Calculated results with some random noise added

Q: What does approximate HSE06 give for Mg occupying one Hf site adjacent to Nb at a site normally held by Hf in monoclinic HfO2?
A: The binding energy (positive if they attract) (between neutral defects) is 2.18 eV.

Task: estimate the approximate HSE06 result for In substituting for Ga paired with the C_N substitutional defect at nearest-neighbour distance in wurtzite GaN.
Answer: association energy for C_N(0) + In_Ga(0) → C_N–In_Ga(0) 0.46 eV